Surrogate-model predictions

{"formula": "SiC", "case": "0 state of Bi on C moving with a neighbouring V_C, 3C", "xc": "ML-estimated r2SCAN", "migration energy [eV]": 5.99}
{"formula": "Cu2O", "case": "Bi_i, q = +3, cuprite", "xc": "ML-r2SCAN", "migration enthalpy [eV]": 0.95}
{"formula": "TiO2", "case": "Sb on interstitial sites in charge state +1, anatase", "xc": "surrogate HSE06", "diffusion barrier [eV]": 1.19}
{"formula": "Si3N4", "sg": "P63/m", "case": "Ge migration by the interstitial mechanism, β-phase, charge +4", "xc": "ML-predicted r2SCAN", "hopping barrier for long-range diffusion [eV]": 0.42}
{"formula": "monoclinic HfO2", "case": "interstitially diffusing W, q = +4", "xc": "ML-predicted HSE06", "kinetic barrier to long-range diffusion [eV]": 2.85}
{"formula": "GeO2", "case": "mobile interstitial Br, q = +3, rutile", "xc": "ML-predicted r2SCAN", "migration barrier [eV]": 1.48}
{"formula": "BeO", "case": "vacancy-mediated W_Be (V_Be partner) carrying total charge -2, wurtzite", "xc": "estimated r2SCAN", "activation energy for migration [eV]": 2.61}
{"formula": "Y3Al5O12", "sg": "Ia-3d", "case": "+3 state of the interstitial Nb atom, garnet", "xc": "surrogate r2SCAN", "long-range migration barrier [eV]": 1.44}
{"formula": "CdTe", "sg": "F-43m", "case": "S migration by the interstitial mechanism, zinc-blende, charge -2", "xc": "ML-estimated r2SCAN", "kinetic barrier to long-range diffusion [eV]": 1.03}
{"formula": "bixbyite In2O3", "case": "Cr_int [+4]", "xc": "surrogate r2SCAN", "hopping barrier for long-range diffusion [eV]": 1.56}
{"formula": "ZrSiO4", "sg": "I41/amd", "case": "interstitial Ag diffusion, zircon-type, charge +2", "xc": "ML-r2SCAN", "migration barrier [eV]": 0.26}
{"formula": "GaN", "sg": "P63mc", "case": "Te on the N site paired with a N vacancy, q = +2, wurtzite", "xc": "ML-predicted r2SCAN", "migration barrier [eV]": 4.22}
{"formula": "monoclinic ZrO2", "case": "Mn on the Zr site paired with a Zr vacancy in charge state -1", "xc": "ML-r2SCAN", "long-range migration barrier [eV]": 2.87}
{"formula": "CaF2", "case": "+2 state of mobile interstitial Pt, fluorite-type", "xc": "ML-estimated HSE06", "hopping barrier for long-range diffusion [eV]": 2.14}
{"formula": "TaN", "case": "Lu_N with a neighbouring V_N, WC-type", "xc": "ML-predicted r2SCAN", "rate-limiting migration barrier [eV]": 4.85}
{"formula": "MgO", "sg": "Fm-3m", "case": "Fe in interstitial configuration carrying total charge +3, rock-salt", "xc": "ML-predicted r2SCAN", "diffusion barrier [eV]": 0.81}
{"formula": "BAs", "sg": "F-43m", "case": "H in interstitial configuration [-1], zinc-blende", "xc": "surrogate HSE06", "kinetic barrier to long-range diffusion [eV]": 0.98}
{"formula": "wurtzite ZnO", "case": "interstitial Ti in the 0 charge state", "xc": "estimated HSE06", "hopping barrier for long-range diffusion [eV]": 1.11}